Estimates, from a fitted model

For each compound: ML-estimated modulus of rigidity [GPa]; ML-estimated average atomic volume [Å³]
Sr0.1Ca0.9H2O2: 20.6 11.0
Ta4TlCo3 (P63/mmc, hexagonal): 74 15.4
Mg2BeSb2: 24.0 23
EuSeV (Im-3m, cubic): 38.3 23
Bi4HgTe8: 17.1 33
CuI2: 8.8 32
Co8Ir0.8Rh0.2: 87 11.5
ZrSiPbO5: 52 13.7
La4Zr3O12: 78 14.2
Sm2Mn0.05Sr0.95Al2O7: 110 11.5
Sm0.08Pr0.92: 15.5 35
SrNi2As1.95P0.05: 30.8 18.3
NiBF5 (P21/c, monoclinic): 24.3 11.5
SrH4SO6: 15.2 10.7
S2GeO6: 18.6 14.2
SmCr2Ge2 (I4/mmm): 45.7 18.0
YNb7Ge6O7: 84 14.4
Mn5Si0.16P0.84B2: 117 10.0
Zr3AlCN: 113 15.2
Ca2Y2H4Cu2O9: 45.8 10.8
Ba0.92Ni4Sb5.9Sn6.1: 44.6 23
CoPt7: 81 14.6
Zn9B2H6C3O21: 28.1 10.3
BeCdSi2P4: 53 18.7